Formula	Method	Shortest distance across the interface [Å]
P43212 SiO2(100) on Pm-3m BaSnO3(100)	ML-r²SCAN+rVV10	1.64
orthorhombic RuSb₂(010)/trigonal BaZnO₂(011̄2)	ML-r²SCAN+rVV10	1.97
Im-3m Cr(100) on Ima2 Sr2In2O5(100)	ML-r²SCAN+rVV10	1.86
Fm-3m HfN(100) on P-3m1 BaMg2Bi2(10-11), fit 4	ML-r²SCAN+rVV10	2.27
orthorhombic Co₂Si(101)/cubic Mg₂Si(111)	ML-r²SCAN+rVV10	2.30
tetragonal TiSb₂(101)/monoclinic HfS₃(001)	ML-r²SCAN+rVV10	2.51
cubic Na(110)/tetragonal Sr₄P₂O(001), lattice match 2	ML-r²SCAN+rVV10	2.94
R-3m RbSmS2(0001) on F-43m SiC(110)	ML-r²SCAN+rVV10	3.22
monoclinic NiPS₃(001)/hexagonal WS₂(0001)	ML-r²SCAN+rVV10	3.50
orthorhombic AlTaO₄(010)/cubic BP(110)	ML-r²SCAN+rVV10	1.49
hexagonal Ru(0001)/cubic Cu₃Au(111)	ML-r²SCAN+rVV10	2.57
tetragonal BaSe₃(101)/cubic YSb(100)	ML-r²SCAN+rVV10	2.79